ML estimates for possibly hypothetical materials (not first-principles results)

- tetragonal CaMg2Al2N4 (P4/m, no. 83): ML-G0W0 with spin-orbit coupling estimated band gap 4.22 eV
- monoclinic GaSnBrCl4 (C2/m, no. 12): ML-HSE06 estimated band gap 3.96 eV
- InTa7O19 (P-6c2): ML-DD-r2SCANH with spin-orbit coupling estimated band gap 4.36 eV
- BaIrPtGe2 (P4/nmm): ML-HSE06 estimated band gap 0.00 eV
- Er3AlTa12O36 (Cm): ML-HSE06 (remark: 4f levels left out) estimated band gap 4.78 eV
- trigonal Ca3Mo2Cu2Sb4 (P-3m1, no. 164): ML-HSE06 estimated band gap 0.00 eV
- monoclinic Sm2OS2 (P21/c, no. 14): ML-GW (G0W0 from r2SCAN) (remark: 4f levels left out) estimated band gap 4.03 eV
- monoclinic Sr2MgWO6 (C2/m, no. 12): ML-DD-r2SCANH with spin-orbit coupling estimated band gap 5.44 eV
- monoclinic K2Ca2US6 (C2/m, no. 12): ML-HSE06 estimated band gap 2.44 eV
- orthorhombic MgTa2O6 (Amm2, no. 38): ML-DD-r2SCANH with spin-orbit coupling estimated band gap 4.61 eV
- rhombohedral CaHf4O9 (R3, no. 146): ML-DD-r2SCANH with spin-orbit coupling estimated band gap 6.95 eV
- tetragonal TaAu3Zn2 (P4/mmm, no. 123): ML-HSE06 estimated band gap 0.00 eV
- Rb2SeS (Cmcm): ML-HSE06 estimated band gap 2.13 eV
- triclinic Cr3Cu2TcO11 (P-1, no. 2): ML-GW (G0W0 from HSE06) estimated band gap 0.85 eV
- hexagonal TlMoO2 (P63/mmc, no. 194): ML-HSE06 estimated band gap 0.00 eV
- C4H4N4Cl2 (P21/c): ML-HSE06 estimated band gap 3.77 eV